Surrogate-model predictions for materials that may not exist (not simulated directly).

Sc5YTe6 in Pm by ML-HSE → estimated band gap 0.00 eV
Ge(111)–GdB2 interface by ML-r²SCAN → interface energy 0.26 J/m²
Ni5Te6 in P-3m1, (10-10) surface by ML-GGA-PBEsol → work function 4.78 eV
amorphous Sr30Te43Sn27 by ML-r2SCAN+rVV10 (remark: a learned potential made the glass) → formation energy -0.82 eV/atom
TiAlN2(001) [rock salt (100)]/CdSnAs2(110) Schottky contact by ML-r2SCAN+rVV10 with HSE06 band edges (remark: this method failed a lab check) → electron barrier -0.25 eV
Bi3AlO6 in P21/c by ML-r²SCAN (remark: without LO-TO splitting) → top optical phonon 619 cm⁻¹
RuAs2(010)/tetragonal HfO2(101) heterointerface by ML-r2SCAN+rVV10 with HSE06 band edges → valence offset (film less substrate) 2.91 eV
Ga3MoS6 in R-3 by ML-r²SCAN → estimated band gap 0.47 eV
ZrMn6Ge4 in R-3m, Mn_Ge + Ge_Mn antisite pair, charge: 0 by ML-r²SCAN → energy to exchange two nearby atoms 1.80 eV
AuNi3O6 in C2/m, (001) face by ML-r²SCAN → ionization potential 5.31 eV
amorphous (Al2O3)0.481(La2O3)0.269(Ta2O5)0.173(SiO2)0.077 by ML-r²SCAN (remark: a learned potential made the glass) → estimated gap with tail states 4.17 eV
Si0.28125Ge0.71875/In0.3125Ga0.6875As interface, strained to Sn (110) by ML-HSE06+SOC (remark: this method failed a lab check) → electron barrier from the first layer into the second -0.05 eV
V3WAl2C2 in P3m1 by ML-r²SCAN → energy of formation -0.48 eV per atom
ML BiOI contacted by 1T-TaS2 by ML-r2SCAN+rVV10 with HSE06 band edges (remark: this method failed a lab check) → electron barrier 0.45 eV
Sr8AsP3Cl4 in R-3m by ML-r2SCAN+rVV10 → mean electron mass 0.46 electron masses
Mg5Bi2 in R-3m, (0001) surface by ML-r2SCAN+D4 → work function 3.54 eV
Mg5In4Ga2O8(PO4)4 in C2/m by ML-HSE → estimated band gap 4.58 eV
Ce2Ag3Si5 in Ibam by ML-r²SCAN → shear modulus 47.0 GPa
Si4Ge2Te3S18 in P1 by ML-HSE → estimated band gap 2.45 eV
TaAs(001)/KNbO3(010) Schottky contact by ML-r2SCAN+rVV10 with HSE06 band edges (remark: this method failed a lab check) → electron barrier -0.12 eV
Sr2SnS4(010)/RbLaO2(0001) heterointerface by ML-r2SCAN+rVV10 with HSE06 band edges → valence offset (film less substrate) -0.74 eV
BiCu3O4 in I-42m, (001) face by ML-r²SCAN → work function 4.73 eV
GaVMoO7 in P-1, (20-1) face by ML-r²SCAN → surface energy 0.39 J/m²
Lu2Ba4O11 in C2/c, (001) face, from the bulk band edges by ML-HSE → ionization potential 4.65 eV